At the ML-r2SCAN+U level, U$_{7}$MnTl$_{7}$Br$_{37}$ (uranium manganese thallium bromide) [No. 14] shows a hole mass of 17.6 m_e.
According to ML-DFT-r2SCAN, Na6Sr2(CO3)4(SO4) [Fd-3] has a hole mass of 24.8 m_e.
According to ML-r2SCAN+rVV10, TlLaGeS4 [P21/m] has a hole mass of 0.91 m_e.
At the ML-r2SCAN+U level, Cu$_{2}$Ti$_{8}$O$_{17}$ (copper titanium oxide) [No. 2] shows a hole mass of 11.0 m_e.
At the ML-r2SCAN+rVV10 level, Ba$_{9}$Ca$_{6}$Sc$_{4}$Sb$_{6}$P$_{8}$ [No. 164] shows a hole mass of 0.80 m_e.
According to ML-r2SCAN+rVV10, BiNiO$_{2}$F [No. 99] has a hole mass of 1.87 m_e.
At the ML-r2SCAN+rVV10 level, C$_{17}$H$_{21}$NZr [No. 2] shows a hole mass of 9.0 m_e.
At the ML-DFT-r2SCAN level, CsRb2Ga9 [I-4m2] shows a hole mass of 0.231 m_e.
At the ML-r2SCAN+U level, K$_{6}$NiGeO$_{8}$ [No. 121] shows a hole mass of 13.1 m_e.
At the ML-DFT-r2SCAN level, TlHg(HF$_{2}$)F$_{4}$ [No. 2] shows a hole mass of 3.3 m_e.
According to ML-r2SCAN+rVV10, C$_{17}$H$_{18}$N$_{2}$OS [No. 2] has a hole mass of 9.5 m_e.
According to ML-r2SCAN+rVV10, Tl$_{2}$Si$_{2}$S$_{2}$O$_{3}$ [No. 8] has a hole mass of 1.38 m_e.
At the ML-r2SCAN+U level, AgMgCrF6 [P-31c] shows a hole mass of 8.1 m_e.
According to ML-r2SCAN+rVV10, Rb3KS2 [P-4m2] has a hole mass of 5.1 m_e.
At the ML-r2SCAN+rVV10 level, RbSbS$_{3}$ [No. 4] shows a hole mass of 1.68 m_e.
According to ML-r2SCAN+rVV10, Tl2CsBI4 [P2/m] has a hole mass of 0.81 m_e.
At the ML-r2SCAN+rVV10 level, Na$_{28}$Be$_{3}$Al$_{7}$H$_{28}$N$_{9}$ [No. 2] shows a hole mass of 12.3 m_e.
According to ML-r2SCAN+U+rVV10, K4Mn2Br3Cl5 [R-3c] has a hole mass of 7.3 m_e.
According to ML-DFT-r2SCAN, Fr$_{3}$Rb$_{3}$Pb$_{4}$F$_{14}$ (francium rubidium lead fluoride) [No. 38] has a hole mass of 0.77 m_e.
According to ML-r2SCAN+U, BiMnVO$_{5}$ (bismuth manganese vanadium oxide) [No. 2] has a hole mass of 6.8 m_e.
At the ML-DFT-r2SCAN level, K$_{4}$SrSi$_{3}$O$_{9}$ [No. 40] shows a hole mass of 11.4 m_e.
At the ML-r2SCAN+rVV10 level, Ba$_{5}$Mn$_{2}$Cd$_{2}$Sb$_{2}$As$_{4}$ [No. 100] shows a hole mass of 0.55 m_e.
At the ML-r2SCAN+rVV10 level, Mg$_{3}$Al$_{2}$Br$_{8}$ (magnesium aluminum bromide) [No. 12] shows a hole mass of 2.36 m_e.
At the ML-r2SCAN+U level, UCuAg$_{2}$Br$_{6}$Cl$_{2}$ [No. 8] shows a hole mass of 3.4 m_e.
According to ML-HSE06 with spin-orbit coupling where it matters, averaged at 300 K, over all directions, AlS (aluminum sulfide) [No. 160] has a mean hole mass in HSE06 of 0.63 mₑ.
At the ML-r2SCAN+U level, LaPr$_{2}$Nd$_{3}$O$_{9}$ (lanthanum praseodymium neodymium oxide) [No. 2] shows a hole mass of 4.3 m_e.
At the ML-r2SCAN+rVV10 level, C$_{5}$H$_{8}$IN$_{3}$ [No. 1] shows a hole mass of 5.5 m_e.
According to ML-r2SCAN+rVV10, Br$_{2}$O$_{3}$ [No. 19] has a hole mass of 3.13 m_e.
According to ML-DFT-r2SCAN, MgAu$_{2}$SnS$_{4}$ (magnesium gold tin sulfide) [No. 81] has a hole mass of 1.04 m_e.
At the ML-r2SCAN+U level, ordered Ta$_{1.5}$Nb$_{0.5}$MoO$_{7}$ [No. 3] shows a hole mass of 4.8 m_e.
At the ML-r2SCAN+U level, Ba2MnZr2O7I [P4bm] shows a hole mass of 1.31 m_e.
According to ML-DFT-r2SCAN, Tl2CuAsO4 [P21/c] has a hole mass of 6.8 m_e.